Machine-learning estimates, not calculations

1. monoclinic ZrO2, H_i-N_i pair: ML-predicted HSE06 binding energy (positive if they attract) (H_i(+1) + N_i(-2) → H_i–N_i(-1)) 1.16 eV
2. wurtzite AlN, gallium on the nitrogen site paired with titanium on the aluminum site: estimated HSE06 complex binding energy, Ga_N(0) + Ti_Al(+1) → Ga_N–Ti_Al(+1) 0.96 eV
3. Hf0.5Zr0.5O2 in hafnia's polar orthorhombic form, with Hf and Zr in alternate (001) planes, Lu_Zr substitutional defect paired with the Al-on-Hf substitution at nearest-neighbour distance: surrogate HSE06 binding energy (positive if they attract) (Al_Hf(+1) + Lu_Zr(0) → Al_Hf–Lu_Zr(+1)) 1.24 eV
4. ZrSiO4 (I41/amd), complex of the Cd-on-Si substitution and the H interstitial at nearest-neighbour separation: ML-estimated HSE06 binding energy (positive if they attract) (Cd_Si(-2) + H_i(-1) → Cd_Si–H_i(-3)) -0.43 eV
5. 4H-SiC, Bi at a site normally held by C as a nearest neighbour of the Zn_Si substitutional defect: estimated HSE06 neutral-state association energy 4.4 eV
6. quartz (SiO2) (P3221), nearest-neighbor pair of an extra, interstitial oxygen atom and fluorine replacing an oxygen atom: ML-estimated HSE06 binding energy (positive if they attract) (Fermi level at mid-gap) 4.59 eV
7. Cu2O (Pn-3m), one Li atom in place of a host Cu atom as a nearest neighbour of interstitial Be: surrogate HSE06 binding energy associated with Li_Cu(0) + Be_i(0) → Li_Cu–Be_i(0) 0.16 eV
8. wurtzite GaN (P63mc), Sc_Ga-N_i complex: estimated HSE06 binding energy (positive if they attract) (Sc_Ga(0) + N_i(+1) → Sc_Ga–N_i(+1)) 0.21 eV
9. hexagonal La2O3, niobium atom occupying a lanthanum site paired with phosphorus at an oxygen site: surrogate HSE06 binding energy for Nb_La(+2) + P_O(+1) → Nb_La–P_O(+3) 1.02 eV
10. monoclinic HfO2, nearest-neighbour configuration of an extra F atom between lattice sites and one As atom in place of a host O atom: surrogate HSE06 pair binding energy (As_O(+1) + F_i(-1) → As_O–F_i(0)) 1.64 eV
11. fluorite CaF2, nearest-neighbour configuration of an extra K atom between lattice sites and W at a site normally held by Ca: ML-predicted HSE06 charge-conserving binding energy for W_Ca(-2) + K_i(-1) → W_Ca–K_i(-3) 2.07 eV
12. diamond-cubic Ge, nearest-neighbour pair of a single Ge vacancy and Zn substituting for Ge: ML-HSE06 binding energy (positive if they attract) (Zn_Ge(-2) + v_Ge(0) + h⁺ → Zn_Ge–v_Ge(-1)) 1.28 eV
13. diamond, nearest-neighbor pair of a V_C vacancy and substitutional B on the C sublattice: surrogate HSE06 binding energy at E_F = the conduction band's bottom 1.3 eV
14. Si2N2O (Cmc21), vacancy on the O sublattice and Y substituting for Si side by side: estimated HSE06 binding energy with pair and constituents neutral 2.65 eV
15. cubic BN, nearest-neighbor pair of a V_N vacancy and Sb at a B site: estimated HSE06 binding energy of the complex formed via Sb_B(0) + v_N(-1) → Sb_B–v_N(-1) 6.52 eV
16. wurtzite BeO, extra H atom between lattice sites directly beside Ti on the Be sublattice: ML-predicted HSE06 binding energy (positive if they attract) (Ti_Be(0) + H_i(+1) → Ti_Be–H_i(+1)) 1.95 eV
17. β-Si3N4 (P63/m), nearest-neighbour pair of the Ti_Si substitutional defect and the Zr_Si substitutional defect: estimated HSE06 charge-conserving binding energy for Ti_Si(0) + Zr_Si(0) → Ti_Si–Zr_Si(0) 0.09 eV
18. zincite (ZnO), Ta_Zn-Zr_Zn pair: ML-predicted HSE06 defect-pair binding energy for Ta_Zn(+1) + Zr_Zn(+2) → Ta_Zn–Zr_Zn(+3) -0.78 eV
19. quartz-type GeO2, nearest-neighbor pair of P substituting for Ge and C substituting for Ge: surrogate HSE06 E_B (neutral) 0.55 eV
20. β-Ga2O3, Si_O-Zn_Ga pair: ML-HSE06 stabilization energy of the pair in Si_O(+4) + Zn_Ga(-1) → Si_O–Zn_Ga(+3) 2.38 eV
21. cubic Sc2O3 (Ia-3), La_Sc-Ni_Sc pair: estimated HSE06 complex binding energy, La_Sc(0) + Ni_Sc(-1) → La_Sc–Ni_Sc(-1) 0.38 eV
22. diamond cubic Si, complex of silver substituting for silicon and a lithium atom at an interstitial site: ML-estimated HSE06 binding energy with the Fermi level at mid-gap 0.63 eV
23. zinc-blende BAs, interstitial Mn beside an extra, interstitial Li atom: ML-HSE06 complex binding energy for total charge 0 0.51 eV
24. 2H-MoS2 (P63/mmc), F on S's site next to Re on Mo's site: surrogate HSE06 binding energy (positive if they attract) (F_S(0) + Re_Mo(0) → F_S–Re_Mo(0)) 0.39 eV
25. c-In2O3, nearest-neighbor pair of gallium in place of one oxygen atom and a calcium atom occupying an indium site: ML-HSE06 binding energy for E_F pinned at mid-gap 2.77 eV
26. rutile (TiO2), Be substituting for Ti adjacent to Hf at a site normally held by Ti: surrogate HSE06 binding energy for all-neutral constituents 0.15 eV
27. zinc-blende AlAs (F-43m), Ge on Al's site next to Si on Al's site: ML-predicted HSE06 binding energy of the +1 complex -0.21 eV
28. InGaZnO4 (P2/m), fluorine atom occupying an oxygen site beside substitutional boron on the gallium sublattice, an ordered alloy: ML-estimated HSE06 complex binding energy for total charge +1 0.52 eV
29. litharge-type SnO, Y on Sn's site next to interstitial Cr: ML-HSE06 binding energy of the +1 complex 0.25 eV
30. α-Al2O3, nearest-neighbor pair of a V_O vacancy and Sn at an Al site: ML-estimated HSE06 binding energy (positive if they attract) (between neutral defects) 2.37 eV
31. SiGe, ordered as zinc blende (the real alloy is random), one N atom in an interstitial position directly beside the P_Si substitutional defect: ML-estimated HSE06 binding energy (positive if they attract) (Fermi level at the valence band's top) 0.08 eV